Surrogate-model predictions

We ran estimated r²SCAN+rVV10 on orthorhombic ScAlN2(010) [wurtzite (10-10)]/ferroelectric orthorhombic ZrO2(100) and found that its interfacial work of separation is 2.05 J m-2.

We ran estimated r²SCAN+rVV10 on cubic Cu3Au(100)/hexagonal Cd(0001) and found that its interfacial work of separation is 2.34 J m-2.

We ran estimated r²SCAN+rVV10 on tetragonal ZrS(001)/monoclinic MgWO4(110) (remark: this method failed a lab check: work of separation) and found that its interfacial work of separation is 0.64 J m-2.

When P42/mnm Ti2N(210) on C2/m Al2O3(100) is calculated with estimated r²SCAN+rVV10 (remark: this method failed a lab check: work of separation), the interfacial work of separation is 1.67 J m-2.